compound; functional; remark; ΦBn [eV]
1L PtSe2 contacted by NbS2; ML-r²SCAN+rVV10 with HSE06 band edges; this method failed a lab check; 1.6
1L PtS2 contacted by Ir(111); ML-r²SCAN+rVV10 with HSE06 band edges; this method failed a lab check; 1.3
1L GaTe contacted by HfTe2; ML-r²SCAN+rVV10 with HSE06 band edges; this method failed a lab check; 1.3
monolayer WSi2N4 on Ag(100); ML-r²SCAN+rVV10 with HSE06 band edges; this method failed a lab check; 0.6
1L SnO contacted by TiTe2; ML-r²SCAN+rVV10 with HSE06 band edges; this method failed a lab check; 2.7
monolayer GaSe on TiC(100); ML-r²SCAN+rVV10 with HSE06 band edges; this method failed a lab check; 1.0
monolayer SnSe on ZrSiTe; ML-r²SCAN+rVV10 with HSE06 band edges; this method failed a lab check; 1.4
1L MoSe2 contacted by 1T-TaS2; ML-r²SCAN+rVV10 with HSE06 band edges; this method failed a lab check; 1.3
1L HfSe2 contacted by Ir(111); ML-r²SCAN+rVV10 with HSE06 band edges; this method failed a lab check; 0.4
1L antimonene contacted by Sn(100); ML-r²SCAN+rVV10 with HSE06 band edges; this method failed a lab check; 0.7
monolayer PtTe2 on PtTe; ML-r²SCAN+rVV10 with HSE06 band edges; this method failed a lab check; 0.8
1L BiOI contacted by NbC(100); ML-r²SCAN+rVV10 with HSE06 band edges; this method failed a lab check; -0.6